| compound | symmetry | system | theory | remark | result |
|---|---|---|---|---|---|
| RbNa6La2CuS9O4 | Cmcm | - | ML-r2SCAN+rVV10 | - | hole effective mass m_p* 2.17 m₀ |
| SrLaPd4 | F-43m | - | ML-DFT-r2SCAN | - | elastic shear modulus 33.5 GPa |
| VPt3 on InAs(110) | - | - | ML-DFT-r2SCAN | - | specific interfacial energy 0.62 J/m² |
| NaLi3MoO5 | P-1 | - | ML-r2SCAN+U | - | bulk modulus K 70 GPa |
| Hg in the Ir matrix (T = 900 K) | - | - | ML-DFT-r2SCAN | - | grain boundary segregation free energy -0.94 eV |
| barium lanthanum oxide BaLa2O4 | Fd-3m | La antisite on the Ba site (La_Ba) | ML-DD-RSH-CAM | further charges may be stable | (+1/0) level relative to the valence band maximum 5.96 eV |
| Nb(110) coating on NiSi(011) | - | - | ML-r2SCAN+rVV10 | this method failed a lab check | ideal work of separation (W_sep) 3.99 J/m² |
| K6OCl4 | R-3c | - | ML-r2SCAN and r2SCAN+rVV10 | - | electronic dielectric constant 2.36 |
| Al0.375Ga0.625As0.3125P0.6875/MgS0.875Te0.125 on GaP(001) | - | - | ML-HSE06 with spin–orbit coupling | this method failed a lab check | conduction-band edge of MgS0.875Te0.125 above that of Al0.375Ga0.625As0.3125P0.6875 0.05 eV |
| MgZrF6 | P-1 | at 300 K | ML-r2SCAN+U | - | lattice thermal conductivity κ_l in the absence of isotopic disorder 2.38 W/(m·K) |
| Li2CaZr(C2O4)4·8H2O | I-4 | - | ML-r2SCAN+rVV10 | - | formation energy -1.44 eV/atom |
| Mg3CTe | Pm-3m | B-for-C substitution (B_C), optimal growth conditions for forming the defect | ML-r2SCAN with HSE06 band edges | further charges may be stable | ΔH_f (E_F = E_VBM + E_g/2) 1.53 eV |
| HoAs(100)/SnS2(0001) | - | - | ML-r2SCAN+rVV10 with HSE06 band edges | this method failed a lab check; 4f levels left out | electron Schottky barrier 0.21 eV |
| Nb5(NH2)N8(001) surface | C2/m | - | ML-DFT-r2SCAN | - | ionization potential (IP) 4.76 eV |
| amorphous 59.2SiO2–21.8B2O3–19Na2O (mol%) | - | - | ML-r2SCAN+rVV10 | a learned potential made the glass | modulus of elasticity in tension 42.3 GPa |
| K8LiSe | P3m1 | - | ML-DFT-r2SCAN | - | resistivity ρ at 300 K 7.7 uOhm cm |